Estimated by a model fitted to DFT

formula	symmetry	case	theory	remark	result
alpha-Al₂O₃	R3̄c, No. 167	C_Al–P_Al	ML-hybrid DFT (HSE06)	shallow levels aren't counted	(3-/5-) defect level above the top of the valence band 6.71 eV
Si₂N₂O	Cmc2₁, No. 36	Ga_Si–Va_O	ML-predicted hybrid DFT (HSE06)	shallow levels aren't counted	(+/-) defect level above the top of the valence band 2.17 eV
zinc-blende InP	F-43m	O on P's site next to Ta on In's site	ML-hybrid DFT (HSE06)	shallow levels aren't counted	(2+/+) defect level above the top of the valence band 0.48 eV
zinc-blende SiGe	F4̄3m, No. 216	O_Si–Se_Ge, ordered arrangement of the alloy atoms	estimated hybrid DFT (HSE06)	shallow levels aren't counted	(2+/+) defect level above the top of the valence band 0.29 eV
β-Ga₂O₃	C2/m, No. 12	Cuᵢ–Oᵢ	ML-predicted hybrid DFT (HSE06)	shallow levels aren't counted	(2+/+) defect level above the top of the valence band 1.83 eV
wurtzite ZnO	P63mc	Ba on Zn's site next to S on O's site	surrogate hybrid DFT (HSE06)	shallow levels aren't counted	(4+/2+) defect level above the top of the valence band 0.39 eV
monoclinic HfO₂	P2₁/c, No. 14	As_O–Y_Hf	surrogate hybrid DFT (HSE06)	shallow levels aren't counted	(0/2-) defect level above the top of the valence band 2.74 eV
tetragonal SrTiO₃	-	Fᵢ–Nᵢ	estimated hybrid DFT (HSE06)	shallow levels aren't counted	(+/0) defect level above the top of the valence band 1.5 eV
C-type Y₂O₃	-	F_O–Sb_Y	surrogate hybrid DFT (HSE06)	shallow levels aren't counted	(3+/+) defect level above the top of the valence band 2.77 eV
zinc-blende ZnS	-	Ag_Zn–F_S	estimated hybrid DFT (HSE06)	shallow levels aren't counted	(+/0) defect level above the top of the valence band 0.18 eV
3C-SiC	-	Be_C–Cl_Si	ML-estimated hybrid DFT (HSE06)	shallow levels aren't counted	(+/0) defect level above the top of the valence band 1.58 eV
β-Si₃N₄	-	B_Si–C_Si	surrogate hybrid DFT (HSE06)	shallow levels aren't counted	(2-/3-) defect level above the top of the valence band 4.65 eV